Estimated by a model fitted to DFT

compound  theory  remark  result
Tl (0001) on TaN-terminated tungsten carbide-type TaN (10−11)  surrogate r2SCAN+rVV10  this method has passed no lab check, and failed one on pairs that react  interfacial cleavage energy 1.55 J/m²
tetragonal CuAl2 (110)/δ-Ni2Si (101) junction  surrogate r2SCAN+rVV10  -  work of separation (WoS) 3.42 J/m²
orthorhombic GeSe (100)/scheelite-type SrZnF4 (112) junction  surrogate r2SCAN+rVV10  -  work of separation (WoS) 0.32 J/m²
body-centered tetragonal In (110)/orthorhombic TiSi (210) junction  surrogate r2SCAN+rVV10  -  work of separation (WoS) 1.44 J/m²
trigonal Ag2F (01-11)/hexagonal TiB2 (10-12) junction  surrogate r2SCAN+rVV10  -  work of separation (WoS) 3.2 J/m²
CsCl-type ThTe (110)/cubic LaMg (111) junction  surrogate r2SCAN+rVV10  -  work of separation (WoS) 1.42 J/m²
R3c Ag3AsS3(11-20) on I4/mmm Ba2HfS4(110)  surrogate r2SCAN+rVV10  -  work of separation (WoS) 0.81 J/m²
aragonite-type LaBO3 (011)/trigonal GeO2 (10-10) junction  surrogate r2SCAN+rVV10  -  work of separation (WoS) 1.82 J/m²
Au (111) on Al2SiO5 (001)  surrogate r2SCAN+rVV10  this method failed a lab check: a work of adhesion's change between two substrates  interfacial cleavage energy 0.65 J/m²
tetragonal PtS (100)/zinc-blende ZnTe (110) junction  surrogate r2SCAN+rVV10  -  work of separation (WoS) 0.84 J/m²
bcc Cs (100)/L12 CuAu3 (100) junction  surrogate r2SCAN+rVV10  -  work of separation (WoS) 1.3 J/m²
Fm-3m NdTe(100) on Aea2 Si2CN4(100)  surrogate r2SCAN+rVV10  this method failed a lab check: work of separation  work of separation (WoS) 1.23 J/m²
trigonal Ti3O (10-11)/cubic HoTl (110) junction  surrogate r2SCAN+rVV10  -  work of separation (WoS) 2.89 J/m²
cubic LaPd3 (111)/orthorhombic CaSO4 (001) junction  surrogate r2SCAN+rVV10  this method failed a lab check: work of separation  work of separation (WoS) 0.53 J/m²
cubic LaRu2 (110)/hexagonal TaB2 (10-11) junction  surrogate r2SCAN+rVV10  -  work of separation (WoS) 3.77 J/m²
hexagonal NiAs (10-10)/tetragonal WSi2 (001) junction  surrogate r2SCAN+rVV10  -  work of separation (WoS) 1.89 J/m²
cubic Laves phase PrPt2 (111)/cubic GaAs (110) junction  surrogate r2SCAN+rVV10  this method failed a lab check: work of separation  work of separation (WoS) 2.01 J/m²
hexagonal WN (0001)/cubic ZnS (111)A junction  surrogate r2SCAN+rVV10  this method failed a lab check: work of separation  work of separation (WoS) 1.93 J/m²
cubic Ir (111)/hexagonal TaSi2 (0001) junction  surrogate r2SCAN+rVV10  -  work of separation (WoS) 5.83 J/m²
hexagonal Ta4AlC3 (0001)/orthorhombic AlGaN2 (100) [wurtzite (11-20)] junction  surrogate r2SCAN+rVV10  this method failed a lab check: work of separation  work of separation (WoS) 3 J/m²
hexagonal PtSb (10-11)/orthorhombic Nb3B4 (001) junction  surrogate r2SCAN+rVV10  -  work of separation (WoS) 3.75 J/m²
cubic RuAl (100)/β′-TaRu (110) junction  surrogate r2SCAN+rVV10  -  work of separation (WoS) 6.2 J/m²
R-3c Ga2O3(10-11) on R-3c AlF3(01-12)  surrogate r2SCAN+rVV10  -  work of separation (WoS) 1.04 J/m²
TiSi2 (001) [Fddd]/hexagonal Pt2Ge (10-10) junction  surrogate r2SCAN+rVV10  -  work of separation (WoS) 3.61 J/m²